Estimates, from a fitted model

compound | ML-estimated elastic constant C44 [GPa]
Sm₀.₈Ho₀.₂ is 23
CaCl₄Rb₂ is 6.3
OTeZr is 21
Ni₀.₁₆Au₀.₈₄ is 45
BiCl₆LiRb₂ is 10
Li₂S₄Se is 10
CaF₃K is 21
ordered Rb₀.₅Cs₀.₅Cl is 5.6